Properties predicted by machine learning for known or invented materials (not calculations).

crystal & functional & junction contact potential [eV] \\
\hline
film of ZrSi(010) (Cmcm) on TaN(100) (Fm$\bar{3}$m) & ML-r²SCAN+rVV10 & 1.48 \\
film of ErSb(100) (Fm$\bar{3}$m) on Ni$_3$Si(110) (Pm$\bar{3}$m) & ML-r²SCAN+rVV10 & -0.25 \\
film of PrCd(111) (Pm$\bar{3}$m) on PdCoO$_2$(01$\bar{1}$5) (R$\bar{3}$m) & ML-r²SCAN+rVV10 & -2.31 \\
film of Pd$_5$B$_2$(100) (C2/c) on BaNbO$_3$(100) (Pm$\bar{3}$m) & ML-r²SCAN+rVV10 & 2.29 \\
film of YSi$_2$(10$\bar{1}$0) (P6/mmm) on Cr$_2$AlC(0001) (P6$_3$/mmc) & ML-r²SCAN+rVV10 & -0.13 \\
P63/mmc NiAs(10-10) on I41md NbAs(001) & ML-r²SCAN+rVV10 & 0.97 \\
film of Li(100) (Im$\bar{3}$m) on MnIr(112) (P4/mmm), fit 2 & ML-r²SCAN+rVV10 & -1.47 \\
film of NbPd$_3$(001) (I4/mmm) on NbSe$_2$(0001) (P6$_3$/mmc) & ML-r²SCAN+rVV10 & -1.08 \\